Machine-learning estimates for possibly hypothetical materials (not first-principles results).

According to ML-r2SCAN, YZr2Li6 (P6/mmm) has a Fermi-level density of states of 0.623 per eV per atom.

According to ML-r²SCAN shifted to the HSE06 gap, KSr2FeAs2O8 (R3) has a predicted absorption edge offset above Eg of 0.269 eV.

According to ML-r2SCAN, SrGa₂Ta₂O₉ (Cmc2₁) has a hydrostatic piezoelectric strain coefficient (magnitude) of 2.37 pC/N.

According to ML-r2SCAN, La₃In₂As (P3̄m1) has an ωp,min of 2.31 eV.